{"compound": "As2 K3 Mg6 Na6 P3 Te3 (010)", "space_group": "P1, #1", "method": "ML-r2SCAN", "surface energy [J/m2]": 0.44}
{"compound": "thorium molybdenum silicide ThMoSi2", "space_group": "Pnma, #62", "system": "(103) surface", "method": "ML-r2SCAN+rVV10", "surface energy [J/m2]": 1.93}
{"compound": "intermetallic SrHfRh2 (211)", "space_group": "P4/mmm, #123", "method": "ML-r2SCAN", "surface energy [J/m2]": 1.23}
{"compound": "thallium chromium telluride TlCr3Te5", "space_group": "C2/m, #12", "system": "(100) surface", "method": "ML-r2SCAN", "surface energy [J/m2]": 0.26}